At the ML-r2SCAN level, amorphous Te73Mg18Si9 oxide (remark: a learned potential made the glass) shows a static dielectric constant of 16.8.
According to ML-r²SCAN+rVV10, C₁₃H₁₇ClO₃Mo₃ [#2] has an estimated band gap of 2.44 eV.
At the ML-r²SCAN+rVV10 level, P-31m Ta₂N(10-10) deposited on Pm-3m SrTiO₃(110) (remark: this method failed a lab check) shows a work of separation of 2.47 J/m².
According to ML-r²SCAN+rVV10, Pd(111) on Ti-ended Ti3AlC2(0001) (312 MAX structure) (remark: this method failed a lab check) has a work of separation of 5.63 J/m².
According to ML-r²SCAN+rVV10, NiAl(110) on a Fe2P-type Pd₂Si(11−21) substrate (remark: this method failed a lab check) has a work of separation of 2.98 J/m².
At the ML-r²SCAN+rVV10 with HSE06 band edges level, the Oᵢ defect in Mg₄OSe₃ [#215] (remark: further charges may be stable) shows a transition level above valence band (+1/0) of 0.51 eV.
At the ML-r2SCAN level, Co–Zr–Fe–B amorphous alloy (57 at.% Co, 11 at.% Zr, 7 at.% Fe and 25 at.% B) (remark: a learned potential made the glass) shows a formation energy of -0.11 eV/atom.
According to ML-r2SCAN, BaCaSn [Pnma] has a static dielectric constant of 26.0.
At the ML-r2SCAN level, Ni₃PuSi₂ [#194] shows a plasma frequency of 2.53 eV.
According to ML-r²SCAN+rVV10, C₆H₈N₂O₃S [#14] has a hole mass of 7.3 m_e.
At the ML-r²SCAN and r²SCAN+rVV10 level, ClNb [#84] shows a static dielectric constant of 12.2.
According to ML-HSE06 + SOC, In0.9375Al0.0625As0.125P0.875/In0.5Ga0.5As on In0.875Al0.125P(001) (remark: this method failed a lab check) has a hole barrier from the first layer into the second of -0.40 eV.